Estimated by a model fitted to DFT

ML-predicted r²SCAN+rVV10 run on monoclinic Ba2ZnO3(001) on tetragonal MgGeP2(001) finished: interfacial work of separation = 1.44 J/m2
ML-predicted r²SCAN+rVV10 run on cubic Pd(111) on cubic DyH2(111) finished: interfacial work of separation = 3.32 J/m2
ML-predicted r²SCAN+rVV10 run on hexagonal WB2(0001) on cubic Ge(111) (remark: this method failed a lab check: work of separation) finished: interfacial work of separation = 3.27 J/m2
ML-predicted r²SCAN+rVV10 run on cubic YPt2(110) on monoclinic GdTaO4(001) (remark: this method failed a lab check: work of separation) finished: interfacial work of separation = 1.81 J/m2
ML-predicted r²SCAN+rVV10 run on Pbcn W2C(101) on Fm-3m HfO2(111) (remark: this method failed a lab check: work of separation) finished: interfacial work of separation = 1.93 J/m2
ML-predicted r²SCAN+rVV10 run on Ti(0001)–Sc2Si2O7(110) interface (remark: this method failed a lab check: a work of adhesion's change between two substrates) finished: interfacial work of separation = 1.86 J/m2
ML-predicted r²SCAN+rVV10 run on Cd(0001) on In2O3(0001) (corundum structure) (remark: this method failed a lab check: a work of adhesion's change between two substrates) finished: interfacial work of separation = 1.14 J/m2
ML-predicted r²SCAN+rVV10 run on trigonal PtSe2(0001) on trigonal TiSe2(0001) finished: interfacial work of separation = 0.42 J/m2
ML-predicted r²SCAN+rVV10 run on cubic CaTe(100) on orthorhombic ThS2(100) finished: interfacial work of separation = 0.37 J/m2
ML-predicted r²SCAN+rVV10 run on Pnma Pt2Ge3(100) on P4/mbm YB4(110) finished: interfacial work of separation = 3.07 J/m2
ML-predicted r²SCAN+rVV10 run on tetragonal MnPd(101) on hexagonal Hf(0001) finished: interfacial work of separation = 3.97 J/m2
ML-predicted r²SCAN+rVV10 run on P6322 Ni3N(10-11) on C2/m TaSb2(10-1) finished: interfacial work of separation = 2.79 J/m2
ML-predicted r²SCAN+rVV10 run on rhombohedral Pd20Te7(11-20) on orthorhombic ZrGe(001) finished: interfacial work of separation = 2.72 J/m2
ML-predicted r²SCAN+rVV10 run on hexagonal Zn(0001) on cubic InSb(111)A (remark: this method failed a lab check: work of separation) finished: interfacial work of separation = 0.7 J/m2
ML-predicted r²SCAN+rVV10 run on Nb(110)–NiSi2(111) interface (remark: this method has passed no lab check, and failed one on pairs that react) finished: interfacial work of separation = 3.63 J/m2
ML-predicted r²SCAN+rVV10 run on Zn(0001)–WC-terminated W2C(110) interface (remark: this method has passed no lab check, and failed one on pairs that react) finished: interfacial work of separation = 2.68 J/m2